Surrogate-model predictions

Task: estimate the ML-estimated r²SCAN+rVV10 result for R-3m AgInO2(01-12) on Fm-3m CaTe(100).
Answer: interfacial work of separation 0.9 J/m^2

Q: What does ML-estimated r²SCAN+rVV10 give for the BaZrN2(001) [P4/nmm]/GeTe(100) [Fm-3m] interface?
A: The interfacial work of separation is 0.69 J/m^2.

Task: estimate the ML-estimated r²SCAN+rVV10 result for the Mo2B(001) [I4/mcm]/W(100) [Pm-3n] interface.
Answer: interfacial work of separation 6.37 J/m^2

Task: estimate the ML-estimated r²SCAN+rVV10 result for the Co2AlSi2(01-11) [P-3m1]/ZnIn2Se4(100) [I-4] interface (remark: this method failed a lab check: work of separation).
Answer: interfacial work of separation 0.88 J/m^2

Task: estimate the ML-estimated r²SCAN+rVV10 result for the La(0001) [P63/mmc]/PtTe(0001) [R-3m] interface.
Answer: interfacial work of separation 2.16 J/m^2

Task: estimate the ML-estimated r²SCAN+rVV10 result for the Co2B(101) [I4/mcm]/ZrH2(112) [I4/mmm] interface.
Answer: interfacial work of separation 3.66 J/m^2

Q: What does ML-estimated r²SCAN+rVV10 give for the NdAlO3(11-20) [R-3c]/GdGaO3(100) [Pnma] interface?
A: The interfacial work of separation is 2.9 J/m^2.

Q: What does ML-estimated r²SCAN+rVV10 give for the ScSb(100) [Fm-3m]/TiSi2(001) [Fddd] interface?
A: The interfacial work of separation is 1.72 J/m^2.

Task: estimate the ML-estimated r²SCAN+rVV10 result for Pbcn FeAl3Si2(110) on P63/mmc C(0001).
Answer: interfacial work of separation 0.29 J/m^2

Task: estimate the ML-estimated r²SCAN+rVV10 result for the Pd7Se4(100) [P21212]/Ti2O3(01-12) [R-3c] interface.
Answer: interfacial work of separation 1.88 J/m^2

Task: estimate the ML-estimated r²SCAN+rVV10 result for Im-3m Fe(111) on P-3m1 BaMg2As2(10-11) (remark: this method failed a lab check: work of separation).
Answer: interfacial work of separation 1.25 J/m^2

Q: What does ML-estimated r²SCAN+rVV10 give for wolframite-structured ZnWO4(010) with a Pt(001) overlayer (remark: this method failed a lab check: a work of adhesion's change between two substrates)?
A: The interfacial work of separation is 0.85 J/m^2.

Q: What does ML-estimated r²SCAN+rVV10 give for the V3B2(100) [P4/mbm]/Ca4Sb2O(001) [I4/mmm] interface (remark: this method failed a lab check: work of separation)?
A: The interfacial work of separation is 1.69 J/m^2.

Q: What does ML-estimated r²SCAN+rVV10 give for the NbAs(001) [I41md]/YPtSb(100) [F-43m] interface (remark: this method failed a lab check: work of separation)?
A: The interfacial work of separation is 2.88 J/m^2.

Q: What does ML-estimated r²SCAN+rVV10 give for the Na(100) [Im-3m]/NaN3(01-12) [R-3m] interface (remark: this method failed a lab check: work of separation)?
A: The interfacial work of separation is 0.36 J/m^2.

Task: estimate the ML-estimated r²SCAN+rVV10 result for the LuMg(110) [Pm-3m]/NdHg(111) [Pm-3m] interface.
Answer: interfacial work of separation 2 J/m^2